These notes report only estimates from a machine-learned model of what the named methods would give, not calculations or measurements. Some random noise has been added.

The separation energy per unit area (after relaxation, impurity kept on the side that minimizes the energy) for Ni (111) in contact with Pt-terminated delafossite-type PtCoO2 (0001) across an interface containing boron at a dose of 1.3e15 cm^-2 (remark: not checked against measurements), according to estimated r2SCAN, is 4.30 J/m2.
When Pd (111) on cubic perovskite-type KTaO3 (110) with an amount of oxygen equivalent to 0.36 ML trapped beneath the film (remark: not checked against measurements) is treated with estimated r2SCAN, the work of separation is 0.5 J/m2.
In estimated r2SCAN, the relaxed separation energy per unit area associated with Na (110) bonded to litharge-type SnO (001) with 9.6 atoms/nm² of phosphorus in between (remark: not checked against measurements) is 0.1 J/m2.
The estimated r2SCAN+rVV10 number for the interfacial work of separation (both surfaces relaxed, impurity retained by the one that binds it more strongly) of CrB-type VB (111) covered first with 8.6 zirconium atoms per square nanometre and then with TiN (001) (remark: this method has passed no lab check, and failed one on pairs that react) is about 2.9 J/m2.
Next is an overlayer of W (110) on B-terminated aluminium diboride-type HfB2 (0001) with a sheet density of 4.7e14 hydrogen atoms per cm² at the buried interface (remark: not checked against measurements), where estimated r2SCAN puts the relaxed separation work at 3.9 J/m2.
The estimated r2SCAN functional places the work of separation for the Ni (111)/bismite-type Bi2O3 (-101) interface after the addition of oxygen at an areal density of 9.9 nm^-2 (remark: not checked against measurements) at about 0.3 J/m2.
We report the estimated r2SCAN+rVV10 interfacial work of separation for Ag (001) in contact with Ta-terminated 211 MAX-type Ta2AlC (0001) across an interface containing 5.1e14 nitrogen atoms per square centimetre (remark: this method has passed no lab check, and failed one on pairs that react) as about 1.9 J/m2.
The entry for Cu (111) on MnP-type NiGe (011) with chlorine impurities at 4.2e14 cm⁻² between them (remark: not checked against measurements) records the estimated r2SCAN work of adhesion (energy per area to part the interface into relaxed surfaces, leaving the impurity where the energy is lower) as 0.7 J/m2.
Within estimated r2SCAN, the relaxed separation energy per unit area for Li (110) deposited over nitrogen at 0.85 monolayer coverage on anti-CdI2-type Ta2C (0001) (remark: not checked against measurements) comes to about 3.7 J/m2.
This section concerns Rh (111)/rhombohedral perovskite-type LaAlO3 (10-14) with 4.1e14 carbon atoms per square centimetre between film and substrate (remark: this method failed a lab check: a work of adhesion's change between two substrates), whose work of separation (relaxed, with the impurity staying on whichever surface gives the lower energy) in estimated r2SCAN+rVV10 is 1.6 J/m2.
The estimated r2SCAN result for the relaxed separation work (lower of the values for leaving the impurity on the film or on the substrate) of the Ag (111)/W5Si3-type Mo5Si3 (101) boundary decorated with boron at 2/3 monolayer coverage (remark: not checked against measurements) is about 1.93 J/m2.
For RuAl (110) on aluminium diboride-type ScB2 (10-11) with an amount of hydrogen equivalent to 2/3 ML trapped beneath the film (remark: this method has passed no lab check, and failed one on pairs that react), the relaxed separation work expected from estimated r2SCAN+rVV10 is about 1.79 J/m2.
In estimated r2SCAN, the relaxed separation energy per unit area associated with the In (101)/TaN-terminated ε-Fe2N-type Ta2N (-12-11) interface after the addition of an amount of carbon equivalent to 0.45 ML (remark: not checked against measurements) is 0.7 J/m2.
Estimated r2SCAN | a layer of Au (111) on a substrate of rock salt-type VC (001) with 4.7 atoms of titanium per square nanometre sandwiched between them (remark: not checked against measurements) | relaxed separation work | 1.4 J/m2
For the work of adhesion (energy per area to part the interface into relaxed surfaces, leaving the impurity where the energy is lower) of an interface holding oxygen at 6.3 atoms per nm² between Au (111) and O-terminated delafossite-type PtCoO2 (0001) (remark: not checked against measurements), estimated r2SCAN yields 0.3 J/m2.
